Learned estimates of DFT results for materials that may not exist (not calculations):

formula	space group	theory	remark	result
Gd3Bi2SbF18	No. 47	ML-DFT (r2SCAN)	-	E(next same-spin CB) − E(lowest CB) 0.03 eV
PbSm2ZrO7	No. 13	ML-DFT (r2SCAN)	4f moments left out	net magnetization 0.000 Bohr magnetons per atom
Sc6InP2Se3	No. 12	ML-DFT (r2SCAN)	-	crystallographic density Dx 4.55 g/cm3
La3Ag3Rh2Cr	No. 189	ML-DFT (r2SCAN)	-	reflectivity at 450 nm 50.7 %